SrCaSi2S6 (space group P-1) by ML-DFT (r2SCAN) -> energy separation to the next conduction band 0.2 eV